Estimated by a model fitted to DFT

## m-HfO2, Mo on Hf's site next to Nb on Hf's site
ML-predicted HSE06 results
remark: shallow levels aren't counted
thermodynamic 0/-1 level above the valence band: 4.45 eV

## 4H-SiC, P at a site normally held by Si next to substitutional S on the Si site
ML-HSE06 results
remark: shallow levels aren't counted
energy of the +3/+2 transition above the valence band top: 1.23 eV

## monoclinic ZrO2, complex of a scandium substitutional on zirconium and interstitial vanadium
surrogate DFT-HSE06 results
remark: shallow levels aren't counted
(−/2−) defect level above the top of the valence band: 5.02 eV